Neither calculated nor measured, every value below is a machine-learned model's estimate of what the named method would find. Some random noise has been added.

For one Sb atom in place of a host In atom directly beside the Cu-on-In substitution in bixbyite In2O3, the pair binding strength (energy by which the neutral pair lies below its separate neutral constituents) expected from ML-HSE06 is 2.4 eV.
The predicted binding energy (cost of moving the two defects far apart, all species neutral) for the N-on-O substitution with one Zn atom in an interstitial position as its nearest neighbour in tetragonal SrTiO3, using ML-HSE06, is 2.7 eV.
Here the pair binding energy for the nearest-neighbour configuration of the Ti monovacancy and the C_i defect in tetragonal SrTiO3 (remark: all defects neutral) is given by ML-HSE06 as about 7.30 eV.
For interstitial H adjacent to the Bi-on-N substitution in bulk hexagonal BN, ML-HSE06 gives the neutral-state binding energy as about 1.1 eV.
According to ML-HSE06, the defect-defect binding energy for the centre in zinc-blende AlAs resulting from the capture of the H interstitial by a vacancy on the As sublattice (remark: all defects neutral) equals about 2.44 eV.
According to ML-HSE06, the pair stabilization energy (energy saved by combining two neutral defects into a neutral complex) for an adsorbed Na atom in the first coordination shell of the Mn adatom in monolayer MoTe2 equals 1.1 eV.
The table lists the ML-HSE06 pair binding energy (energy of the isolated neutral defects minus that of the neutral pair) for zinc-blende GaSb with Se substituting for Sb sitting right next to substitutional As on the Sb site as 0.5 eV.
For reference, the ML-HSE06 neutral complex binding energy for the first-neighbour pair formed by an interstitial H atom and substitutional Pd on the B site in bulk hexagonal BN is about 3.45 eV.
The value we adopt for the ML-HSE06 binding energy (drop in energy from two distant neutral defects to one neutral pair) of a single Nb interstitial as a nearest neighbour of substitutional P on the In site in In2O3 (Ia-3) is 2.3 eV.
In the case of an extra Na atom between lattice sites as a nearest neighbour of Ta on the In sublattice in zinc-blende InP (remark: all defects neutral), the binding energy from ML-HSE06 is 0.25 eV.
The table lists the ML-HSE06 neutral-state binding energy for a pair of adjacent defects in wurtzite AlN comprising the Sb-on-N substitution and the Bi_Al substitutional defect as 1.23 eV.
As for the nearest-neighbour configuration of substitutional Bi on the O site and one H atom in an interstitial position in MgO (Fm-3m), the pair binding energy (neutral charge states, negative if unbound) with ML-HSE06 comes out at 4.9 eV.
The predicted pair stabilization energy (energy saved by combining two neutral defects into a neutral complex) for an extra Cr atom between lattice sites paired with Zn at a site normally held by Ti at nearest-neighbour distance in anatase TiO2, using ML-HSE06, is 4.3 eV.
ML-HSE06 | Ga occupying one Sc site immediately neighbouring one Be atom in place of a host Sc atom in Sc2O3 (Ia-3) | association energy (energy released on pairing, with all species neutral) | 0.73 eV
The binding energy (energy released when two neutral defects form a neutral pair) obtained with ML-HSE06 for a defect pair in GaSb (F-43m) with the B_Ga substitutional defect next to the Zn interstitial is 0.6 eV.
Here the association energy (energy released on pairing, with all species neutral) for Sn occupying one Si site as a nearest neighbour of Sc at an interstitial site in Si3N4 (P63/m) is given by ML-HSE06 as 0.7 eV.
ML-HSE06 puts the pairing energy (isolated neutral defects minus neutral pair, positive if bound) for zinc-blende GaSb containing F substituting for Sb and Li at an interstitial site as nearest neighbours at 1.1 eV.
We consider an extra Ti atom between lattice sites and the Bi-on-Al substitution in adjacent positions in the wurtzite AlN lattice, for which the ML-HSE06 binding energy (separated minus paired, all defects neutral) is about 1.2 eV.
